monolayer α-In2Se3 (octahedral In down) on Ru(10-11) | ML-r2SCAN+rVV10 with HSE06 band edges (remark: this method failed a lab check) | n-SBH: -0.09 eV